Approximate values from a learned model for real and hypothetical materials

With ML-r2SCANh, we obtain for LuNbO4 (space group P2/c, No. 13) a predicted band gap of 4.8 eV.
With ML-DFT-r2SCAN, we obtain for Co4CuS (space group Cmcm) a predicted band gap of 0.0 eV.
Calculations on N10Ti2V3 (space group I-42m, No. 121) with ML-DFT-r2SCAN yield a predicted band gap of 0.0 eV.
Calculations on Ca2Se3SO (space group Pnma) with ML-DFT-r2SCAN yield a predicted band gap of 1.1 eV.